1. Rh(111)/LaAlO₃(101̄4) stack: ML-r2SCAN+rVV10 with HSE06 band edges electron injection barrier 2.04 eV
2. Pt₃Sn(111)/CaTiO₃(001) stack: ML-r2SCAN+rVV10 with HSE06 band edges electron injection barrier 0.63 eV
3. TiN(001) on SrO-ended SrTiO3(001) (cubic perovskite structure): ML-r2SCAN+rVV10 with HSE06 band edges electron injection barrier 0.08 eV
4. Cd(0001)/Y₂O₃(110) stack: ML-r2SCAN+rVV10 with HSE06 band edges electron injection barrier 2.28 eV